Task: estimate the ML-r²SCAN result for Mg₁₂ZnNi₂O₁₅ (magnesium zinc nickel oxide) (P1̄).
Answer: bulk modulus 174 GPa

Q: What does ML-DD-RSH-CAM give for P on Se's site in BaSe2 (C2/c) (remark: further charges may be stable)?
A: The transition level above valence band (0/-1) is 1.52 eV.

Task: estimate the ML-r2SCAN with HSE06 band edges result for the InGaP₂(001)–Ta₂B interface (remark: this method failed a lab check).
Answer: electron barrier 0.75 eV

Q: What does ML-r2SCAN+rVV10 give for amorphous Al–Ge–O (26.4 at.% Al, 11.3 at.% Ge and 62.3 at.% O) (remark: a learned potential made the glass)?
A: The formation energy is -2.71 eV/atom.

Task: estimate the ML-r2SCAN+rVV10 with HSE06 band edges result for Cd(0001) in contact with polar orthorhombic hafnia-structured HfO₂(210).
Answer: electron barrier 2.34 eV

Task: estimate the ML-r2SCAN+rVV10 result for amorphous GaInAsSe (atomic ratio Ga:In:As:Se = 7:3:53:37) (remark: a learned potential made the glass).
Answer: Young's modulus 23.6 GPa

Q: What does ML-r²SCAN give for aluminum dissolved at low concentration in Ru (P6₃/mmc)?
A: The heat of solution from its element is -0.64 eV.

Q: What does ML-r²SCAN give for Ni₃La on an amorphous HfO₂ substrate (remark: a learned potential made the glass)?
A: The unrelaxed work of separation is 2.49 J/m².

Q: What does ML-r²SCAN give for CeH₂LaS₂ (P6̄m2)?
A: The hole mass is 11.3 m_e.

Q: What does ML-r2SCAN+rVV10 with HSE06 band edges give for P6/mmm LaZn5(10-10) on Fm-3m Rb2PbCl6(111) (remark: this method failed a lab check)?
A: The electron barrier is -0.47 eV.

Q: What does ML-r2SCAN+rVV10 give for Li₂MgO₁₀TeTi₃ (P2/m)?
A: The electron effective mass is 2.53 electron masses.

Task: estimate the ML-r2SCAN+U+rVV10 and HSE06 result for MgMo₂O₄Se₈V₄ (P6̄m2).
Answer: electronic permittivity 11.7

Q: What does ML-r²SCAN give for the (101̄0) surface plane of B₂O₂S (P6₃/mmc) (from the bulk band edges)?
A: The ionization energy is 6.88 eV.

Q: What does ML-PBEsol give for Ge₄N₂₀Re₉V₁₁ (I4/mmm)?
A: The bulk modulus is 327 GPa.

Q: What does ML-r2SCAN+rVV10 with HSE06 band edges give for the F vacancy (V_{F}) in FNiO₃P (P2₁/c) (growth conditions giving the lowest defect formation energy) (remark: further charges may be stable)?
A: The formation energy with Fermi level in mid gap is 1.46 eV.

Q: What does ML-r²SCAN give for La2RuNiSn4 (Amm2)?
A: The formation energy is -0.63 eV per atom.

Q: What does ML-r2SCAN+U give for YMnFe(PO4)3 (Cc) (at 300 K)?
A: The isotopically pure lattice thermal conductivity is 1.69 W/(m K).

Task: estimate the ML-r2SCAN+U and HSE06 result for Br₁₁OV₄ (P1).
Answer: static dielectric constant 7.3

Task: estimate the ML-RPBE result for the (301) surface plane of Ni-Sn compound Ni₈Sn (I4/mmm).
Answer: adsorption energy of O by RPBE 0.26 eV

Q: What does ML-G0W0 with spin-orbit coupling give for Ba₂CuO₆Te (R3̄)?
A: The predicted band gap is 2.25 eV.

Q: What does ML-r²SCAN give for the neutral O vacancy (V_{O}) in SrIrO₃ (strontium iridium oxide) (C2/m) (O-rich)?
A: The formation energy is 3.06 eV.

Task: estimate the ML-r2SCAN+rVV10 with HSE06 band edges result for monolayer InSe on HfN(100) (remark: this method failed a lab check).
Answer: electron barrier 0.43 eV

Task: estimate the ML-r²SCAN result for BiTc on an amorphous Al₂O₃ substrate (remark: a learned potential made the glass).
Answer: unrelaxed work of separation 0.14 J/m²

Q: What does ML-r2SCAN+rVV10 with HSE06 band edges give for LaSn₃(111) [Pm3̄m] on a SrN₂O₆(111) [Pa3̄] substrate (remark: this method failed a lab check)?
A: The electron barrier is 0.68 eV.